Neural-network predictions for possibly hypothetical materials:

| Formula | Symmetry | Method | Remark | Highest Γ-point phonon frequency [cm-1] |
|---|---|---|---|---|
| AgFe3InO6 | R-3c | ML-r2SCAN | without LO-TO splitting | 636 |
| Sr4ZrN4 | P-1 | ML-r2SCAN | without LO-TO splitting | 652 |
| NiSc$_{3}$O$_{6}$ | No. 14 | ML-r2SCAN | without LO-TO splitting | 671 |
| InGeSiP | No. 9 | ML-r²SCAN+rVV10 | without LO-TO splitting | 446 |
| Mg$_{2}$Al$_{17}$ | No. 166 | ML-r2SCAN | without LO-TO splitting | 383 |
| Ca6ScGa(BO3)6 | R-3 | ML-r2SCAN | without LO-TO splitting | 1352 |
| Cs$_{2}$CuNbS$_{4}$ | No. 46 | ML-r2SCAN | without LO-TO splitting | 447 |
| wadeite-type Rb$_{2}$TiSi$_{3}$O$_{9}$ | - | ML-r2SCAN | without LO-TO splitting | 1146 |
| La$_{3}$YS$_{6}$ | No. 58 | ML-r2SCAN | without LO-TO splitting | 348 |
| FrSnI3 | Pnma | ML-r²SCAN+rVV10 | without LO-TO splitting | 131 |
| Ag$_{2}$CrGaS$_{4}$ | No. 82 | ML-r2SCAN | without LO-TO splitting | 369 |
| orthorhombic La$_{2}$TiO$_{5}$ | - | ML-r²SCANh | without LO-TO splitting | 854 |
| Rb$_{8}$Be$_{9}$Pd | No. 139 | ML-r2SCAN | without LO-TO splitting | 911 |
| GdCo$_{3}$NiPt | No. 187 | ML-r2SCAN | without LO-TO splitting | 297 |
| CaGaF$_{6}$ | No. 225 | ML-r2SCAN | without LO-TO splitting | 566 |
| Cs$_{2}$KTaPo$_{4}$ | No. 121 | ML-r²SCAN+rVV10 | without LO-TO splitting | 186 |